Surrogate-model predictions

Within ML-estimated HSE06, migration of interstitial Ni in InP in F-43m (zinc-blende, charge 0) is found to have an energy barrier for diffusion (excluding formation) of 0.69 eV.
The Se-on-O substitution with Na at a site normally held by La as its nearest neighbour in A-La2O3 was studied in surrogate HSE06, where its fixed-charge binding energy (q = +6) equals 2.75 eV.
Within surrogate HSE06, one Nb atom in place of a host Hf atom and Al substituting for Hf on neighbouring sites in HfO2 in Pca21 (remark: shallow levels aren't counted) is found to have a depth of the 0/-1 level below the CBM of 1.96 eV.
The Si_Sr substitutional defect next to Lu on the Ti sublattice in tetragonal SrTiO3 was studied in ML-predicted HSE06, where its reaction energy gain for Lu_Ti(-1) + Si_Sr(+2) → Lu_Ti–Si_Sr(+1) equals 0.3 eV.
H hopping via vacancies in Ge in Fd-3m (diamond-cubic, on Ge's site, paired with a vacancy of Ge, charge 0) was studied in surrogate r2SCAN, where its migration enthalpy equals 1.13 eV.
Within ML-HSE06, the nearest-neighbour configuration of the Cd-on-Be substitution and Ba at a site normally held by Be in α-BeO is found to have an energy released by the reaction Ba_Be(0) + Cd_Be(-2) → Ba_Be–Cd_Be(-2) of 0.91 eV.
Within ML-predicted HSE06, migration of interstitial In in Si2N2O in Cmc21 (orthorhombic, charge +3) is found to have a migration barrier of 0.95 eV.
The first-neighbour pair formed by an extra N atom between lattice sites and an interstitial Fe atom in quartz (SiO2) in P3221 was studied in ML-HSE06, where its neutral-state association energy equals 2.81 eV.
Within surrogate HSE06, interstitial Co paired with an extra H atom between lattice sites at nearest-neighbour distance in wurtzite AlN in P63mc is found to have a pair binding energy (Co_i(+1) + H_i(+1) → Co_i–H_i(+2)) of -0.14 eV.
F on O's site next to interstitial Zr in monoclinic ZrO2 in P21/c was studied in ML-predicted HSE06, where its binding energy of the neutral pair equals 0.77 eV.
Se on C's site next to Sn on C's site in cubic diamond (C) was studied in surrogate HSE06 (remark: shallow levels aren't counted), where its transition level above valence band (+1/0) equals 3.05 eV.
The Ca_Sn-Li_Sn pair in rutile SnO2 in P42/mnm was studied in ML-HSE06, where its binding energy for Ca_Sn(0) + Li_Sn(0) → Ca_Sn–Li_Sn(0) equals 2.24 eV.
Within ML-predicted HSE06, Ga in place of one As atom next to W at a B site in zinc-blende BAs is found to have a binding energy (attraction positive) for Ga_As(-2) + W_B(+1) → Ga_As–W_B(-1) of 1.81 eV.
The As_O-C_O complex in wurtzite ZnO was studied in surrogate HSE06, where its binding energy (positive if they attract) (As_O(+1) + C_O(+2) → As_O–C_O(+3)) equals 2.18 eV.
Fe at a Ge site paired with W at a Ge site in quartz-type GeO2 was studied in surrogate HSE06, where its charge-conserving binding energy for Fe_Ge(-1) + W_Ge(0) → Fe_Ge–W_Ge(-1) equals 0.39 eV.
Li at a site normally held by W as a nearest neighbour of one F atom in an interstitial position in tungstenite (WS2) in P63/mmc was studied in ML-predicted HSE06, where its binding energy (positive if they attract) (Fermi level at the conduction band's bottom) equals -0.77 eV.